Machine-learning estimates (not first-principles results):

We ran ML-r2SCAN on Mg$_3$ZrSi$_8$ (P4/mmm) and found that its resistivity times mean free path along best axis is 10.7 ×10⁻¹⁶ Ω m².
We ran ML-HSE06 on K2Mg3Hg4Br16 (Pbcn) and found that its predicted least direct gap with spin-orbit coupling is 3.23 eV.
When Nd3MnAlS7 (P63) (at 300 K) is calculated with ML-r2SCAN, the four phonon percent of heat carrying phonons scattering is 4.60.
When SiO$_2$(100) [P4$_1$2$_1$2] deposited on orthorhombic SrZrO$_3$(101), coincidence cell 2 is calculated with ML-r2SCAN+rVV10, the interface dipole is 2.68 eV.
We ran ML-r2SCAN shifted to the HSE06 gap on Cu$_3$MgYTe$_4$ (P-43m) and found that its onset of direct absorption at 1 per μm is 2.36 eV.
When Ca$_2$TcMoO$_6$ (P-1) is calculated with ML-r2SCAN+U, the Curie Weiss temperature is -392 K.
When HfB$_2$(10-11) deposited on FeSn$_2$(100) is calculated with ML-r2SCAN+rVV10, the contact potential is 0.21 eV.
When Th2Ag12Pd3Au7 (I-43m) is calculated with ML-r2SCAN, the reflectance (550 nm) is 59.4 %.
We ran ML-r2SCAN+rVV10 on PdTe$_2$S$_4$ (Cmmm) and found that its mean interband ε2 from 800 to 2500 nm is 35.1.
We ran ML-r2SCAN+SOC on GdNbO$_4$ (Pnc2) and found that its conduction spin splitting is 19.5 meV.
We ran ML-r2SCAN on Sm$_2$(HPO$_3$)$_3$ (Cc) and found that its electronic polarisability is 19.3 Å³ per formula unit.
When AgCuSi$_2$S$_4$ (I-4) is calculated with ML-r2SCAN, the largest clamped film e31f is 0.285 C/m².
When Sc$_3$NbAgGe$_7$ (Imm2) is calculated with ML-r2SCAN, the Young's modulus is 136 GPa.
We ran ML-r2SCAN+rVV10 on V$_3$ZrSe$_8$ (Pm) and found that its spin polarisation at Fermi level is 55 %.
When Nd$_2$Co(SO$_4$)$_2$(TeO$_3$)$_2$ (P-1) is calculated with ML-HSE06, the electronic polarisability is 30.0 Å³ per formula unit.
We ran ML-r2SCAN shifted to the HSE06 gap on ZnP4 (P41212) and found that its birefringence at 589 nm is 0.155.
When the (10-11) surface of TiPSe3 (R-3) is calculated with ML-r2SCAN+rVV10, the filled surface states above valence top is 0.140 eV.
We ran ML-r2SCAN on Y$_2$Ni$_2$B$_2$CN (P4/mmm) and found that its interband ε2 (0.5 eV) is 21.9.
When NbNi$_4$Sn (F-43m) is calculated with ML-r2SCAN, the hydrostatic bulk modulus is 201 GPa.
We ran ML-r2SCAN on MgNi2Sn (P-4m2) and found that its permittivity at 633 nm (ε1) is -0.1.
We ran ML-r2SCAN+rVV10 on BaSr$_2$CaSb$_2$O (I4mm) and found that its minimum lattice thermal conductivity is 0.508 W/(m K).
We ran ML-r2SCAN+rVV10 on LiYP$_2$O$_6$ (P-31c) and found that its hole mass (along c) is 1.72 m_e.
We ran ML-r2SCAN+rVV10 on La$_6$H$_8$KNO$_4$ (C2/c) and found that its distance to the next valence band is 0.016 eV.
When Bi2O2(SeO3) (C2/c) is calculated with ML-r2SCAN+rVV10, the elastic constant (C33) is 87 GPa.